# Predictions of a model fitted to DFT for known or invented materials

formula	space group	functional	remark	result
BaTiP2Se8	#147	ML-r²SCAN	-	bulk modulus K 26.1 GPa
Li2SiHgGeO6	#121	ML-r²SCAN+U	-	enthalpy of formation -2.11 eV atom⁻¹
interface of Al0.8125Ga0.1875As0.9375P0.0625 with InxAl1−xAs (x = 0.75), strained to InP (001)	-	ML-HSE06 + spin-orbit coupling	this method failed a lab check	CBO (In0.75Al0.25As relative to Al0.8125Ga0.1875As0.9375P0.0625) -0.47 eV
SrGe2O5	P1	ML-r²SCAN	-	estimated band gap 2.89 eV
monolayer HfSe2 on an Ir(100) electrode	-	ML-r²SCAN+rVV10 with HSE06 band edges	this method failed a lab check	n-type Schottky barrier 0.46 eV
Ba3Rh4O9	#155	ML-HSE06	-	high-frequency dielectric constant 5.75
TaNb2 (0001)	#164	ML-r²SCAN+rVV10	-	electron work function 3.77 eV
V3Re12MoN24	Cm	ML-r²SCAN	-	enthalpy of formation -0.35 eV atom⁻¹